# Output of a DFT surrogate (not calculations)

Si0.4375Ge0.5625/Si0.59375Ge0.40625 (substrate: Ge(110)) / ML-HSE06+SOC / estimated Eg(Si0.59375Ge0.40625): 0.87 eV